Surrogate-model predictions

α-quartz germanium oxide, Ag diffusing interstitially, q = +2 by ML-estimated r2SCAN => migration barrier 0.23 eV
m-zirconium oxide, N_O–Cd_Zr complex by estimated HSE06 (remark: shallow levels aren't counted) => (3+/2+) triple donor level above the valence band 1.28 eV